crystal; symmetry; system; method; remark; ionization potential (IP) [eV]
InSr3N3; #148; (10-14) slab, from the bulk band edges; ML-HSE06; -; 3.21
ordered CdTe0.875S0.125; #216; (100) slab, from the bulk band edges; ML-r2SCAN+rVV10; -; 5.39
InHo3Se6; #58; (010) slab, from the bulk band edges; ML-HSE06; 4f levels left out; 6.05
Nb6Ti2Mg3GeO24; #36; (100) slab, from the bulk band edges; ML-r2SCAN+U; -; 7.66
Al2YLaO6; #26; (110) slab, from the bulk band edges; ML-HSE06; -; 7.45
double perovskite SnMgLa2O6; -; (010) slab, from the bulk band edges; ML-r²SCAN; -; 6.61
SrGeSiS4; #11; (10-1) slab, from the bulk band edges; ML-r2SCAN+rVV10; -; 5.47
HGaO2; #166; (11-20) slab, from the bulk band edges; ML-HSE06; -; 7.95
BiCl3; #167; (0001) slab, from the bulk band edges; ML-HSE06; -; 8.01
Mg2K4Si2Ge3Se9S2; #2; (001) slab, from the bulk band edges; ML-r2SCAN+rVV10; -; 4.90
Cr2GaCsO8; #12; (001) slab, from the bulk band edges; ML-HSE06; -; 6.29
B-type Tb2Si2O7; -; (001) slab, from the bulk band edges; ML-HSE06; 4f levels left out; 7.87
WSnF6; #148; (10-14) slab, from the bulk band edges; ML-HSE06; -; 6.55
V2Ba2O7; #2; (1-10) slab, from the bulk band edges; ML-r²SCAN; -; 7.09
Ba3MgRe2N6; P-3m1; (01-12) surface, from the bulk band edges; ML-r²SCAN; -; 3.08
Ag2SiO3; P21/m; (10-1) surface, from the bulk band edges; ML-r²SCAN; -; 5.67
ZnC4N2Se4O8F12; #14; (100) slab, from the bulk band edges; ML-r2SCAN+rVV10; -; 8.18
NaPdS2O8; #12; (10-1) slab, from the bulk band edges; ML-r²SCAN; -; 7.79
Rb2GeI6; #8; (001) slab, from the bulk band edges; ML-r2SCAN+rVV10; -; 5.80
CuSr2SeO6; #87; (100) slab, from the bulk band edges; ML-HSE06; -; 7.32
ZnLiSbO4; #95; (110) slab, from the bulk band edges; ML-HSE06; -; 7.78
SrTl2P4O14; #2; (100) slab, from the bulk band edges; ML-HSE06; -; 8.99
TaYO4; #88; (110) slab, from the bulk band edges; ML-HSE06; -; 7.41
Na2CaP2S6·8H2O; C2/c; (100) surface, from the bulk band edges; ML-r2SCAN+rVV10; -; 5.64
Al3Na4Ge3O12Cl sodalite; -; (110) slab, from the bulk band edges; ML-HSE06; -; 8.32
Nb2SrBa3O9; #176; (0001) slab, from the bulk band edges; ML-HSE06; -; 4.13
Cr2P2O7; C2/c; (112) surface, from the bulk band edges; ML-r2SCAN+U; -; 5.34
CsGdSe2; R-3m; (0001) surface, from the bulk band edges; ML-HSE06; -; 2.02
fluorite-type RaF2; -; (110) slab, from the bulk band edges; ML-r²SCAN; -; 6.97
MnMgGe2O6; #15; (010) slab, from the bulk band edges; ML-r2SCAN+U; -; 5.86
Ag5Br2F3; #12; (021) slab, from the bulk band edges; ML-r²SCAN; -; 6.16
Cr10O11; #148; (0001) slab, from the bulk band edges; ML-r2SCAN+U; -; 4.47